Surrogate-model predictions

estimated HSE run on 4H-carborundum (space group P6_3mc), Al-F pair (Al(Si)–F(C)) finished: association energy (> 0 is attractive) for neutral pair from neutral constituents = 4.09 eV
ML-estimated HSE run on wurtzite gallium mononitride (space group P6_3mc), Be-Ga pair (Be(i)–Ga(i)) (remark: shallow levels aren't counted) finished: (3+/2+) charge transition level above the VBM = 2.51 eV
ML-HSE run on diamond cubic elemental silicon (space group Fd-3m), Cl-K pair (Cl(i)–K(i)) finished: association energy (> 0 is attractive) for Cl(i)× + K(i)• -> (Cl(i)–K(i))• = 0.34 eV
ML-HSE run on o-hafnium(IV) oxide (space group Pca2_1), In-Cr pair (In(Hf)–Cr(i)) finished: association energy (> 0 is attractive) for In(Hf)′ + Cr(i)× -> (In(Hf)–Cr(i))′ = 0.23 eV
ML-r²SCAN run on zinc-blende boron nitride, interstitial Au diffusion, +1 charge state finished: migration barrier = 1.68 eV
estimated HSE run on diamond-cubic Ge (space group Fd-3m), N on Ge's site next to interstitial F (remark: shallow levels aren't counted) finished: (0/2-) charge transition level above the VBM = 0.75 eV
ML-HSE run on m-zirconium(IV) oxide, Co-Cr pair (Co(i)–Cr(i)) finished: association energy (> 0 is attractive) for Co(i)•• + Cr(i)••• -> (Co(i)–Cr(i))••••• = -0.95 eV
ML-HSE run on alpha-quartz SiO2 (space group P3221), Fe on Si's site next to Se on O's site finished: association energy (> 0 is attractive) for neutral pair from neutral constituents = 1.89 eV